Q: What does ML-DFT-r2SCAN give for YS4 (space group P4/mcc)?
A: The ρ(300 K) is 52 micro-ohm cm.

Q: What does ML-DFT-r2SCAN give for La₃Ga₂ (space group R3̄)?
A: The ρ(300 K) is 285 micro-ohm cm.

Task: estimate the ML-DFT-r2SCAN result for NbRhAl₂ (space group P4/mmm).
Answer: ρ(300 K) 12.1 micro-ohm cm

Task: estimate the ML-DFT-r2SCAN result for Sc5Al12 (space group R-3m).
Answer: ρ(300 K) 25.2 micro-ohm cm

Task: estimate the ML-DFT-r2SCAN result for YZrRe₃Os (space group Immm).
Answer: ρ(300 K) 54 micro-ohm cm

Task: estimate the ML-DFT-r2SCAN result for Ce₃Th₃Ni₁₂Sn₈Ge₄ (space group P4/mmm).
Answer: ρ(300 K) 56 micro-ohm cm

Task: estimate the ML-PBEsol + spin-orbit coupling result for CuGeAsP (space group R3m).
Answer: ρ(300 K) 31.3 micro-ohm cm

Q: What does ML-PBEsol + spin-orbit coupling give for Cr₃Pt₂ (space group I4/mmm)?
A: The ρ(300 K) is 35.8 micro-ohm cm.

Task: estimate the ML-PBEsol + spin-orbit coupling result for Sc₄AsSe₃ (space group Cmmm).
Answer: ρ(300 K) 29.1 micro-ohm cm

Task: estimate the ML-DFT-PBEsol result for Ca₂MgAg₃ (space group P3̄m1).
Answer: ρ(300 K) 13.8 micro-ohm cm

Task: estimate the ML-DFT-r2SCAN result for DyCd₂ (space group P6/mmm).
Answer: ρ(300 K) 27.0 micro-ohm cm

Q: What does ML-DFT-r2SCAN give for Nb4Si3AsTe4 (space group Pmm2)?
A: The ρ(300 K) is 38.7 micro-ohm cm.

Q: What does ML-DFT-r2SCAN give for Tm3Co4Ni2Sb6 (space group P3)?
A: The ρ(300 K) is 62 micro-ohm cm.

Q: What does ML-DFT-r2SCAN give for RuB (space group P-3m1)?
A: The ρ(300 K) is 5.8 micro-ohm cm.

Task: estimate the ML-DFT-r2SCAN result for chromium germanium carbide (Cr₂GeC) (space group P6₃/mmc).
Answer: ρ(300 K) 44.9 micro-ohm cm

Q: What does ML-DFT-r2SCAN give for Ti₂SnHg (space group P4/mmm)?
A: The ρ(300 K) is 26.0 micro-ohm cm.

Task: estimate the ML-DFT-PBEsol result for Fe₂Ge (space group P6̄2m).
Answer: ρ(300 K) 29.3 micro-ohm cm

Q: What does ML-DFT-r2SCAN give for In₂Ni (space group I4/mcm)?
A: The ρ(300 K) is 12.3 micro-ohm cm.

Task: estimate the ML-DFT-r2SCAN result for Cu₂Ni₄CSe₉N₂ (space group Imma).
Answer: ρ(300 K) 97 micro-ohm cm

Task: estimate the ML-DFT-r2SCAN result for TiPt₅ (space group P4/mmm).
Answer: ρ(300 K) 17.4 micro-ohm cm

Task: estimate the ML-DFT-r2SCAN result for Ni₂SbTe₂ (space group P6₃/mmc).
Answer: ρ(300 K) 28.6 micro-ohm cm

Q: What does ML-DFT-r2SCAN give for Hg₂In₄P₅Se (space group Cm)?
A: The ρ(300 K) is 67 micro-ohm cm.

Q: What does ML-DFT-r2SCAN give for VPd₆Ag (space group I422)?
A: The ρ(300 K) is 26.0 micro-ohm cm.

Q: What does ML-DFT-r2SCAN give for Gd₃Ir₂In₄ (space group P6̄)?
A: The ρ(300 K) is 55 micro-ohm cm.

Task: estimate the ML-DFT-r2SCAN result for Y3Mn2Ge4 (space group C2/m).
Answer: ρ(300 K) 123 micro-ohm cm

Task: estimate the ML-DFT-r2SCAN result for Zr₂TaRu (space group Imm2).
Answer: ρ(300 K) 23.7 micro-ohm cm

Q: What does ML-DFT-r2SCAN give for Y2F2Sn (space group P42/mnm)?
A: The ρ(300 K) is 71 micro-ohm cm.

Q: What does ML-DFT-r2SCAN give for Ti₂Nb₅Mn₄ (space group C2/m)?
A: The ρ(300 K) is 34.2 micro-ohm cm.

Task: estimate the ML-DFT-r2SCAN result for HfGe (space group Pnma).
Answer: ρ(300 K) 27.9 micro-ohm cm

Q: What does ML-DFT-r2SCAN give for LaSnRh₆ (space group P4/mmm)?
A: The ρ(300 K) is 35.9 micro-ohm cm.

Q: What does ML-DFT-r2SCAN give for Ba₃PtN (space group P2₁/m)?
A: The ρ(300 K) is 125 micro-ohm cm.

Q: What does ML-DFT-PBEsol give for Mn₃FeTe₄ (space group P3̄m1)?
A: The ρ(300 K) is 86 micro-ohm cm.